# Properties predicted by machine learning for materials that may not exist (not simulated directly)

At the ML-r2SCAN level, Mg3Zr3Ti3Ga8Cu3 (Pc) shows a plasma frequency of 2.24 eV. According to ML-r2SCAN with HSE06 band edges, Ti5Ge3 on a β-Ga2O3 (100) substrate (remark: this method failed a lab check) has an electron barrier of 0.16 eV. At the ML-r2SCAN level, Y15Zr2VZn3 (P4/mmm) shows a formation energy of -0.03 eV per atom. At the ML-r2SCAN level, an In3Ti gate electrode on a-ZrO2 (remark: a learned potential made the glass) shows a unrelaxed work of separation of 1.11 J/m². At the ML-r2SCAN+rVV10 level, 1L-MoSi2N4 contacted by Ga (010) shows a unrelaxed work of separation of 0.25 J/m². At the ML-r2SCAN+rVV10 with HSE06 band edges level, Re incorporated on the In sublattice (Re_{In}) in In2AsP (I-42d) (defect formation energy minimized over growth conditions) (remark: further charges may be stable) shows a formation energy with Fermi level in mid gap of 2.69 eV. At the ML-r2SCAN+rVV10 with HSE06 band edges level, an antifluorite K2Te (111)/tetragonal CuInS2 (101) stack shows a valence offset (film less substrate) of 0.16 eV. According to ML-r2SCAN, ZrNi3 on AlGaSb2(001) has an interface energy of 0.75 J/m². According to ML-r2SCAN+rVV10, a-Ca16.3Zr14Ge8.5O61.2 (remark: a learned potential made the glass) has a Young's modulus of 93 GPa. According to ML-r2SCAN, amorphous bismuth-germanium-selenium (31 at.% Bi, 34 at.% Ge and 35 at.% Se) (remark: a learned potential made the glass) has a static dielectric constant of 29.1. At the ML-r2SCAN level, the (110) surface plane of K2VO2S (Cmcm) (from the bulk band edges) shows an ionization energy of 2.30 eV. At the ML-r2SCAN level, the (131) surface of InSi6 (Cmcm) shows a work function of 4.54 eV. At the ML-r2SCAN+rVV10 level, Sc3Hf (Pm-3m) shows a shear modulus of 32.2 GPa. According to ML-r2SCAN, KLaO2 (Pmn2_1) has a hole mass of 2.97 m_e. At the ML-r2SCAN level, Pt7H5 (Immm) shows a predicted band gap of 0.00 eV. At the ML-r2SCAN level, a neutral N-site vacancy (V_{N}) in LiN (Immm) (N-rich growth conditions) shows a formation energy of 1.65 eV. At the ML-r2SCAN+rVV10 level, Ba7Np7Ag3GeF49 (Fm-3m) shows a bulk modulus of 62 GPa. According to ML-r2SCAN, the (131) surface plane of WCu3 (C2/m) has a work function of 4.79 eV. According to ML-r2SCAN+rVV10, a Tl (0001) coating on Co2Si-type Ni2Si (100) (remark: this method failed a lab check) has a work of separation of 1.72 J/m². According to ML-r2SCAN, Mg2CrCo3 (P63/mmc) has a shear modulus of 48.8 GPa. At the ML-r2SCAN level, the (111) surface plane of BaTa2O6 (Pmma) shows an ionization energy of 6.12 eV. According to ML-r2SCAN, the (110) surface plane of ameghinite (NaB3O3(OH)4) has a surface energy of 0.30 J/m². According to an ML model of the study of a defect (r2SCAN, against HSE06's band edges), W on V's site in BaV8O21 (P-1) (remark: further charges may be stable) has a defect's formation energy in mid-gap, under the growth that favours it of -0.81 eV. At the ML-r2SCAN+rVV10 level, Al and Y on each other's sites in YAlAs2 (I-42d) (charge: 0) shows an energy to exchange two nearby atoms of 1.71 eV. At the ML-r2SCAN level, La4InBi6Te9Se3 (C2) shows a phonon-limited resistivity at 300 K of 151 μΩ cm. According to ML-r2SCAN+rVV10, body-centered cubic Li (110) on top of tetragonal Ba4As2O (001) (remark: this method failed a lab check) has a work of separation of 0.62 J/m². According to ML-r2SCAN+rVV10, Bi2AlS2BrCl4 (C2/c) has an electron effective mass of 0.49 electron masses. At the ML-r2SCAN, quasi-harmonic to first order level, As3Se (P4_2/n) shows a mean linear thermal expansion at 300 K by r2SCAN of 16.6 10⁻⁶/K. At the ML-r2SCAN level, Zr4Co2Ir (I4/mmm) shows a shear modulus of 56 GPa. At the ML-r2SCAN level, amorphous iron-tungsten-silicon-boron alloy (64 at.% Fe, 5 at.% W, 15 at.% Si and 16 at.% B) (remark: a learned potential made the glass) shows a formation energy of -0.01 eV/atom. At the ML-r2SCAN level, a neutral Ba vacancy in Ba9Y2Al9PdRh6 (C2/m) (Ba-rich) shows a formation energy of 1.46 eV. At the ML-r2SCAN level, a LaSn gate electrode on a-ZrO2 (remark: a learned potential made the glass) shows a unrelaxed work of separation of 2.81 J/m².